Crystal	Symmetry	System	Method	Remark	Result
Zr<sub>3</sub>PdZn<sub>8</sub>	R3m	-	ML-r²SCAN	-	formation energy -0.36 eV atom⁻¹
C<sub>12</sub>H<sub>10</sub>Cd<sub>2</sub>N<sub>16</sub>	P-1	-	ML-r2SCAN+rVV10	-	hole effective mass 8.5 m_0
AuIn<sub>2</sub>/Si(100) stack, with segregated W	-	-	ML-r2SCAN with HSE06 band edges	this method failed a lab check	n-type Schottky barrier 0.61 eV
YBeGa2HS5	P-1	-	ML-r2SCANh	-	predicted bandgap 3.36 eV
K<sub>2</sub>TcH<sub>9</sub>	P3<sub>1</sub>21	-	ML-HSE06	-	predicted bandgap 5.73 eV
single-layer MoSi<sub>2</sub>N<sub>4</sub>/As(01-12) interface	-	-	ML-r2SCAN+rVV10 with HSE06 band edges	this method failed a lab check	n-type Schottky barrier 0.78 eV
Si<sub>8</sub>BC<sub>10</sub>N	P4<sub>2</sub>/m	-	ML-r²SCAN	without LO-TO splitting	ω<sub>max</sub>(Γ) 1147 cm⁻¹
ScTiIn4PtAl	P4/mmm	-	ML-r²SCAN	-	unscreened plasma frequency 3.89 eV
non-crystalline Ta-Te-Si-Zr-O (cation ratio Ta:Te:Si:Zr = 85:6:4:5)	-	-	ML-r2SCAN with HSE06's shift	a learned potential made the glass; this method failed a lab check	predicted Tauc optical gap 4.59 eV
La<sub>2</sub>TeS<sub>2</sub>	Immm	V<sub>Te</sub> defect, under the most favorable growth conditions for the defect	ML-r2SCAN with HSE06 band edges	further charges may be stable	defect formation energy E^f for a mid-gap Fermi level 0.99 eV
Ta<sub>2</sub>VC<sub>2</sub>	P4/mbm	(201)-oriented surface	an ML model of the study of adsorption in HSE06+D4 (starting from r2SCAN's structures)	-	sulfur adsorption energy E<sub>ads</sub> at the HSE06-D4 level -3.06 eV
Co2TaSi	Fm-3m	Ta and Co on each other's sites, charge: 0	ML-r²SCAN	-	E<sub>f</sub> (close antisite pair) 1.69 eV
Pm-3m HfRu(110) on Pnnm FeAs2(101)	-	-	ML-r2SCAN+rVV10 with HSE06 band edges	this method failed a lab check	n-type Schottky barrier 0.68 eV
P6<sub>3</sub>/mmc Nb<sub>2</sub>AlC(0001) grown on C2/m CuAl(11-2), lattice match 3	-	-	ML-r2SCAN+rVV10	this method failed a lab check	work of separation (WoS) 4.03 J m-2
Fm-3m YN(100) grown on Pmmn Cu<sub>3</sub>Ge(001)	-	-	ML-r2SCAN+rVV10	this method failed a lab check	work of separation (WoS) 1.46 J m-2
Zn<sub>6</sub>Si<sub>4</sub>Os<sub>3</sub>Pd<sub>15</sub>Ru	Im-3m	-	ML-r²SCAN	-	bulk resistivity at room temperature 34.3 uOhm cm
non-crystalline tin indium zirconium oxide (Sn<sub>0.43</sub>In<sub>0.36</sub>Zr<sub>0.21</sub>O<sub>1.82</sub>)	-	-	ML-r²SCAN	a learned potential made the glass	static dielectric constant 16.7
NaAlW<sub>2</sub>O<sub>8</sub>	Cmc2<sub>1</sub>	-	ML-HSE06 with spin-orbit coupling where it matters, over all directions	-	m<sub>e</sub>* 1.81 m_0
SiAs2O7	C2/c	(20-1) surface	ML-r²SCAN	-	VBM depth below vacuum 8.95 eV
InAlSi	F-43m	(110)-oriented surface	ML-PBEsol	-	workfunction 4.19 eV
single-layer BiOI/Ga(010) interface	-	-	ML-r2SCAN+rVV10 with HSE06 band edges	this method failed a lab check	n-type Schottky barrier -0.36 eV
Pd(001) bonded to Ti-ended TiB<sub>2</sub>(0001)	-	-	ML-r2SCAN+rVV10	this method failed a lab check	interfacial cleavage energy 5.81 J m-2
P6222 NbGe2(10-10) on Fd-3m CoCr2O4(110)	-	-	ML-r2SCAN+rVV10 with HSE06 band edges	this method failed a lab check	n-type Schottky barrier 1.76 eV
HfPt<sub>3</sub>/ZnO(000-1) stack	-	-	ML-r2SCAN with HSE06 band edges	this method failed a lab check	n-type Schottky barrier 0.55 eV